Machine-learning estimates, not calculations

Within ML-estimated HSE06, the first-neighbour pair formed by B substituting for Zn and Si on the S sublattice in zinc-blende ZnS (remark: shallow levels aren't counted) is found to have a transition level above valence band (0/-1) of 1.55 eV.
Within estimated HSE06, a single Be atom replacing Zr as a nearest neighbour of the Al_Zr substitutional defect in monoclinic ZrO2 (P21/c) (remark: shallow levels aren't counted) is found to have a ε(-1/-3) referenced to the valence band edge of 1.91 eV.
Interstitial N adjacent to Hf on the Ga sublattice in wurtzite GaN was studied in ML-estimated HSE06 (remark: shallow levels aren't counted), where its location of ε(+2/+1) above the valence band edge equals 0.93 eV.
The nearest-neighbour configuration of a single Al atom replacing Si and Sc substituting for Si in orthorhombic Si2N2O was studied in ML-estimated HSE06 (remark: shallow levels aren't counted), where its thermodynamic charge transition level (-1/-2) from the valence band equals 2.08 eV.
The Ti_Ga-Ni_i pair in β-Ga2O3 was studied in estimated HSE06 (remark: shallow levels aren't counted), where its thermodynamic +3/+2 level above the valence band equals 2.09 eV.
A complex of a Sc_In substitution and a Ni_i interstitial in zinc-blende InP was studied in ML-predicted HSE06 (remark: shallow levels aren't counted), where its transition level for +1/0 relative to the VBM equals 0.41 eV.
K on Hf's site next to Sc on Hf's site in Hf0.5Zr0.5O2 in hafnia's polar orthorhombic form, with Hf and Zr in alternate (001) planes was studied in estimated HSE06 (remark: shallow levels aren't counted), where its ε(-1/-2) referenced to the valence band edge equals 1.33 eV.
Within estimated HSE06, lanthanum substituting for scandium beside an indium atom occupying a scandium site in cubic Sc2O3 (remark: shallow levels aren't counted) is found to have a +1/0 level, VBM-referenced of 0.49 eV.
Cl on the O site paired with a V_In vacancy in bixbyite In2O3 (Ia-3) was studied in ML-predicted HSE06 (remark: shallow levels aren't counted), where its (+2/+1) level measured from the valence band maximum equals 0.48 eV.
Within surrogate HSE06, the nearest-neighbour pair of Al on the Zn sublattice and a single Ni interstitial in wurtzite ZnO (P63mc) (remark: shallow levels aren't counted) is found to have a +3/+2 thermodynamic level (from VBM) of 0.35 eV.
Within ML-HSE06, a single Co interstitial adjacent to a single N interstitial in cubic ZnSe (remark: shallow levels aren't counted) is found to have a (+2/+1) level measured from the valence band maximum of 0.09 eV.
Within surrogate HSE06, interstitial Cr next to interstitial F in zinc-blende CdTe (remark: shallow levels aren't counted) is found to have a thermodynamic charge transition level (+1/0) from the valence band of 0.66 eV.